Surrogate-model predictions (not first-principles results)

Formula	Functional	Remark	Work of separation [J/m²]
Fm-3m SrO(100) on Fm-3m Cu(111), fit 3	ML-r2SCAN+rVV10	this method failed a lab check	0.99
IrO2(110) [P42/mnm]/Ir(100) [Fm-3m] interface	ML-r2SCAN+rVV10	this method failed a lab check	3.07
TiRu(111) [Pm-3m]/ZnS(110) [F-43m] interface	ML-r2SCAN+rVV10	this method failed a lab check	2.39
Gd2BiO2(001) [I4/mmm]/InP(111)B [F-43m] interface	ML-r2SCAN+rVV10	this method failed a lab check	2.68
Hf5Te4(110) [I4/m]/MgGeN2(010) [Pna21] interface	ML-r2SCAN+rVV10	this method failed a lab check	1.26
HfTe2(0001) [P-3m1]/MoO3(100) [Pnma] interface	ML-r2SCAN+rVV10	this method failed a lab check	0.26
Mo(100) [Im-3m]/Bi2TeO6(010) [Cmce] interface	ML-r2SCAN+rVV10	this method failed a lab check	3.85
Fd-3m Ge(110) on Cm AlGa3N4(010) [wurtzite (11-20)]	ML-r2SCAN+rVV10	this method failed a lab check	1.59